The numbers that follow are not calculations or measurements: all are machine-learned estimates of what the specified method would give. Some random noise has been added.

The table lists the surrogate r2SCAN segregation energy for the Nb_i defect at the plane of contact between CaGe and Si(110) (remark: an idealized interface) as about -1.25 eV.
Property: segregation energy per atom (most stable interface position minus a position inside the semiconductor); system: a substitutional Al atom at the interface that Si(110) forms with Ni3Ge (remark: an idealized interface); surrogate r2SCAN value: -1.40 eV.
With the surrogate r2SCAN functional, the dopant segregation energy for an extra C atom between lattice sites at the boundary between SiGe(110) and a film of Ta (remark: an idealized interface) works out to about -3.1 eV.
The surrogate r2SCAN result for the dopant segregation energy (best interface site relative to the semiconductor interior, negative if the interface is preferred) of the In-on-Ge substitution at the plane of contact between PtPb4 (relaxed from COD 1539051) and Ge(111) (remark: an idealized interface) is about -1.0 eV.
Evaluating the solute segregation energy (energy with the dopant at its preferred interface site less that with it in the semiconductor) for an extra Cu atom between lattice sites at the plane of contact between amorphous Al0.6Si0.4O1.7 and Si(001) (remark: an idealized interface; a learned potential made the glass) with surrogate r2SCAN gives -0.1 eV.
